All results below come from a machine-learned surrogate that estimates what the named method would give; none is a calculation or measurement. Some random noise has been added.

The estimated HSE06 result for the neutral complex binding energy of O on the As sublattice directly beside Li on the Ga sublattice in In0.5Ga0.5As, with In and Ga in alternate (001) planes (the real alloy is mostly random) is 1.4 eV.
Turning to the Ga_Ge substitutional defect at an interface site in the amorphous Zr0.8Sc0.2O1.9/Ge(001) stack (remark: an idealized interface; a learned potential made the glass), the estimated r2SCAN interfacial segregation energy amounts to -0.2 eV.
The pair binding energy for Ca substituting for Ti immediately neighbouring the Al interstitial in TiO2 (I41/amd) (remark: all defects neutral), according to estimated HSE06, is 4.5 eV.
In the estimated HSE06 description of a vacancy decorated with three Se and one In on adjacent substitutional sites in germanium (remark: all defects neutral), the total binding energy is 7.1 eV.
With estimated HSE06, the binding energy (energy released when two neutral defects form a neutral pair) for the O interstitial and a vacant Ti site on neighbouring sites in rutile TiO2 is about 2.6 eV.
The predicted dopant segregation energy (best interface site relative to the semiconductor interior, negative if the interface is preferred) for a substitutional Te atom in the interfacial region of NbCr2 (relaxed from COD 1524739)/Si(111) (remark: an idealized interface), using estimated r2SCAN, is -2.6 eV.
According to estimated r2SCAN, the work of separation (relaxed, with the impurity staying on whichever surface gives the lower energy) for the Cu(001)/corundum-type Al2O3(11-20) interface after the addition of 2.8 atoms of H per square nanometre (remark: not checked against measurements) equals 0.8 J/m2.
According to estimated HSE06, the neutral-state binding energy for a pair of adjacent defects in Si comprising the Ru_i defect and Sn occupying one Si site equals 0.0 eV.
